Machine-learning estimates, not calculations

Within ML-estimated r2SCAN+rVV10, Pm-3n Nb3Pt(100) on I41/amd Sn(110) is found to have a work of separation of 3.17 J/m^2.
Within ML-estimated r2SCAN+rVV10, cubic NbIr3 (111) on top of hexagonal tungsten mononitride (10-10) is found to have a work of separation of 2.84 J/m^2.
I4/mmm NbGa3(101) on I-42d CuInTe2(110) was studied in ML-estimated r2SCAN+rVV10 (remark: this method failed a lab check: work of separation), where its work of separation equals 1.44 J/m^2.
Within ML-estimated r2SCAN+rVV10, cubic Nb3Al2C (110) on top of cubic strontium chloride (110) (remark: this method failed a lab check: work of separation) is found to have a work of separation of 0.84 J/m^2.
Within ML-estimated r2SCAN+rVV10, P-6m2 WC(11-20) on Fm-3m Rb2Se(111) (remark: this method failed a lab check: work of separation) is found to have a work of separation of 1.17 J/m^2.
cubic hafnium nitride (100) on top of hexagonal titanium monoselenide (10-10) was studied in ML-estimated r2SCAN+rVV10, where its work of separation equals 1.06 J/m^2.
cubic HfRu (111) on top of cubic SrHg (110) was studied in ML-estimated r2SCAN+rVV10, where its work of separation equals 2.41 J/m^2.
Within ML-estimated r2SCAN+rVV10, hexagonal titanium monoselenide (10-10) on top of tetragonal copper indium diselenide (110) (remark: this method failed a lab check: work of separation) is found to have a work of separation of 0.75 J/m^2.
Within ML-estimated r2SCAN+rVV10, hexagonal ruthenium (0001) on top of cubic barium zirconate (110) (remark: this method failed a lab check: work of separation) is found to have a work of separation of 1.6 J/m^2.
Within ML-estimated r2SCAN+rVV10, rhodium (111) on a Si-terminated titanium silicon carbide (0001) substrate (remark: this method has passed no lab check, and failed one on pairs that react) is found to have a work of separation of 5.24 J/m^2.
hexagonal AuSn (10-11) on top of trigonal zirconium ditelluride (0001) was studied in ML-estimated r2SCAN+rVV10, where its work of separation equals 0.67 J/m^2.
Within ML-estimated r2SCAN+rVV10, tetragonal barium titanate (110) on top of orthorhombic antimony selenide (101) is found to have a work of separation of 0.53 J/m^2.
tetragonal barium peroxide (001) on top of tetragonal tin monoxide (001) was studied in ML-estimated r2SCAN+rVV10, where its work of separation equals 0.37 J/m^2.
Within ML-estimated r2SCAN+rVV10, cubic niobium nitride (100) on top of tetragonal TaNi2 (110) is found to have a work of separation of 2.83 J/m^2.
C2/m TiO(20-1) on Fm-3m NdTe(100) was studied in ML-estimated r2SCAN+rVV10, where its work of separation equals 1.39 J/m^2.
rhombohedral CaSnF6 (01-12) on top of cubic cuprous oxide (111) was studied in ML-estimated r2SCAN+rVV10, where its work of separation equals 0.7 J/m^2.